Machine-learning estimates, not calculations

ML-predicted HSE06 gives the Li_Hf-Ni_i complex in baddeleyite-type HfO2 (remark: shallow levels aren't counted) a transition level above valence band (0/-1) of 1.93 eV.